A fitted model's guesses for known or invented materials (not calculations)

AgInTeS (Cc), N on S's site
functional: ML-r²SCAN+rVV10 with HSE06 band edges
remark: further charges may be stable
E(0/-) - E_VBM: 0.16 eV

Sr(111)–orthorhombic perovskite-structured YAlO₃(100) interface
functional: ML-r²SCAN+rVV10
remark: this method failed a lab check
separation work: 1.09 J m⁻²

a-Bi–Sb–Te–S (27 at.% Bi, 8 at.% Sb, 8 at.% Te and 57 at.% S)
functional: ML-r²SCAN+rVV10
remark: a learned potential made the glass
Young's modulus: 22.1 GPa

C2/m Ni3Sn4(001) on P4mm BaTiO3(110)
functional: ML-r²SCAN+rVV10 with HSE06 band edges
remark: this method failed a lab check
φBn: 0.02 eV

marcasite-type osmium diantimonide, V_Os center, at the defect's most favorable μ limit
functional: ML-r²SCAN with HSE06 band edges
remark: further charges may be stable
formation energy (EF = Eg/2): 1.53 eV

SrGe2S5 (Fd-3m)
functional: ML-r²SCAN and r²SCAN+rVV10
high-frequency dielectric constant ε∞: 4.96

cubic Am(GaH₄)₃ (Fm3̄c, #226)
functional: ML-hybrid DFT (HSE06)
predicted energy band gap: 2.35 eV

orthorhombic Li₂CoGaF₈ (Cmmm, #65)
functional: ML-hybrid DFT (HSE06)
predicted energy band gap: 4.05 eV

K8SiSb4 (Fd-3m)
functional: ML-r²SCAN+rVV10
effective mass (holes): 3.8 m₀

Sr0.5Pb0.5Zr0.5Hf0.5O3/CaZr0.75Sn0.25O3 on Ba0.5Sr0.5TiO3(001)
functional: an ML model of a dielectric-dependent hybrid + SOC
remark: this method failed a lab check
VBM of Sr₀.₅Pb₀.₅Zr₀.₅Hf₀.₅O₃ relative to CaZr₀.₇₅Sn₀.₂₅O₃: 1.36 eV

tetragonal AgInSi₂As₄ (I4̄, #82), (001) surface plane
functional: ML-r²SCAN+rVV10
surface energy per unit area: 0.90 J m⁻²

P63/mmc Re(0001) on Im-3m V(111)
functional: ML-r²SCAN+rVV10
remark: this method failed a lab check
ideal work of separation (W_sep): 5.21 J m⁻²

Mn2Zn4Sn2GeOs3 (P4/mmm)
functional: ML-DFT-PBEsol
incompressibility: 162 GPa

orthorhombic C₆H₃Br₃N₂ (Pca2₁, #29), temperature: 300
functional: ML-DFT (r2SCAN)
r2SCAN-BTE orientationally averaged lattice thermal conductivity at 300 K in the isotopically pure limit: 1.06 W m-1 K-1

triclinic La₇Ta₃W₄O₃₀ (P1̄, #2), V_Ta× center, at the Ta-rich extreme
functional: ML-DFT (r2SCAN)
E_form: 14.75 eV

PrAlO₃(0001) with a ZnF₂(110) overlayer
functional: ML-r²SCAN+rVV10
remark: this method failed a lab check
ideal work of separation (W_sep): 1.69 J m⁻²